crystal  space group  case  functional  result
Cs2LiCuH6  P-3m1  -  ML-r²SCAN shifted to the HSE06 gap  onset of direct absorption at 10 per μm 3.88 eV
Ce2AsOP  P3m1  -  ML-r2SCAN meta-GGA  cohesive energy 5.71 eV/atom
Sr6Ho6Sn15Sb10  F-43m  -  ML-r²SCAN+rVV10  sunlight absorbed by an opaque piece 47.8 %
Be2TiOF6  P1  at 300 K  ML-r2SCAN meta-GGA  median free path (heat carriers) 9.9 nm
Cd2Si3Se4S4  P-4  -  ML-r2SCAN meta-GGA  strongest infrared line 487 cm-1
Mg7Hf  I4/mmm  -  ML-r2SCAN meta-GGA  daylight through a 10 nm film 15.8 %
ScGeSe  P4/nmm  -  ML-r2SCAN meta-GGA  interband ε2 (3 eV) 11.4
SrCaMnSe3  Cmcm  -  ML-r²SCAN+rVV10  largest spin moment within a sphere 4.15 μB